* triclinic Rb2Y5Hf9Te5 in P-1: ML-r2SCAN+rVV10 formation energy -0.63 eV/atom